SrRuVO6 (P312) by ML-r2SCAN and HSE06 → total (electronic + ionic) dielectric constant 26.5
AlAs₀.₅₆₂₅Sb₀.₄₃₇₅/In₀.₁₈₇₅Al₀.₅₆₂₅Ga₀.₂₅As₀.₄₃₇₅Sb₀.₅₆₂₅, strained to GaSb (110) by ML-HSE06 + SOC (remark: this method failed a lab check) → conduction band offset ΔEc (positive if lower in AlAs₀.₅₆₂₅Sb₀.₄₃₇₅) -0.13 eV
β-Al₀.₂₅In₀.₂₅Ga₁.₅O₃/β-In₀.₂₅Ga₁.₇₅O₃, strained to β-Al₀.₇₅In₀.₅Ga₀.₇₅O₃ (010) by an ML model of a dielectric-dependent hybrid + SOC (remark: this method failed a lab check) → valence band offset ΔEv (positive if lower in β-In₀.₂₅Ga₁.₇₅O₃) 0.05 eV
KLa2Cd2AgCl12 (P-31c) by ML-r2SCAN+rVV10 → electron effective mass m* 3.1 m_0
(201̄)-oriented Na₆Ag₃BPt₃O₁₃ surface (P2/m, No. 10) by ML-r2SCAN+U → surface energy per unit area 0.82 J m-2
Ga₄AsP₃ (P4̄3m, No. 215) by ML-r2SCAN+rVV10 (remark: without LO-TO splitting) → highest phonon wavenumber at q = 0 (without LO–TO splitting) 370 cm-1
PtS (P4₂/m, No. 84), H replacing S (HS), at the allowed chemical potentials that minimize its formation energy by ML-r2SCAN with HSE06 band edges (remark: further charges may be stable) → formation energy for EF in the middle of the band gap 1.42 eV
NbAu₂/In₂AsP (001) interface by ML-r2SCAN with HSE06 band edges (remark: this method failed a lab check) → barrier height ΦBn -0.02 eV
Sr₀.₅Pb₀.₅ZrO₃/SrZr₀.₂₅Ti₀.₇₅O₃, strained to LaScO₃ (001) by an ML model of a dielectric-dependent hybrid + SOC (remark: this method failed a lab check) → conduction band offset ΔEc (positive if lower in Sr₀.₅Pb₀.₅ZrO₃) -1.37 eV
amorphous Mo77Zr15Si8 oxide by ML-r2SCAN with HSE06's shift (remark: a learned potential made the glass; this method failed a lab check) → estimated Tauc-plot optical bandgap 4.00 eV
PbSb₂Po₄ (R3̄m, No. 166) by ML-r2SCAN+rVV10 → hole effective mass mp* 0.120 m_0
(101)-oriented Sb₂TeS₅ surface (P2₁/m, No. 11) by ML-r2SCAN+rVV10 → surface energy per unit area 0.21 J m-2
NaZnAsS₄ (I4̄, No. 82) by ML-HSE → estimated bandgap 3.20 eV
Ni₃Mn deposited on ZrO₂ by ML-r²SCAN (remark: a learned potential made the glass; this method failed a lab check) → WF_eff 4.34 eV
melt-quenched amorphous Ge₃₀Sb₇S₆₃ by ML-r2SCAN+D3 (remark: a learned potential made the glass) → formation energy per atom (ΔEf) -0.26 eV atom⁻¹
PtTe/AlGaSb₂ (001) interface by ML-r²SCAN → interface energy per unit area 0.21 J m-2
Na₄HgAs₂ (R3̄m, No. 166) by ML-r2SCAN+rVV10 → K0 24.7 GPa
(112̄0)-oriented Cs₂BaBr₄ surface (R3̄, No. 148) by ML-r²SCAN → E_vac − E_VBM 6.11 eV
ZnSe/In₀.₆₂₅Ga₀.₃₇₅As, strained to Al₀.₂₅Ga₀.₇₅As (001) by ML-HSE06 + SOC (remark: this method failed a lab check) → conduction band offset ΔEc (positive if lower in ZnSe) -0.62 eV
Pnma GaO2H(100) on C2/c LuNbO4(010) by ML-r2SCAN+rVV10 with HSE06 band edges → valence band offset ΔEv (positive if lower in LuNbO₄) -0.35 eV
amorphous SiO₂/HfO₂ gate stack with 75% Sr–25% Sc oxide dipole layer by ML-r²SCAN (remark: a learned potential made the glass; this method failed a lab check; the HfO2 is largely crystalline) → shift in threshold voltage -0.958 V
LaOCl (001) (matlockite type)/Y (0001) interface by ML-r2SCAN+rVV10 (remark: this method failed a lab check) → work of interfacial separation per unit area 0.79 J m-2
Ta₀.₉Mg₀.₁O₂.₃₅/GaN by ML-r2SCAN with hybrid band edges (remark: a learned potential made the glass; this method failed a lab check) → conduction band offset (barrier for electrons) 1.34 eV
La2Fe5Si4 (Fmmm), (103) surface by ML-r²SCAN → work function 3.62 eV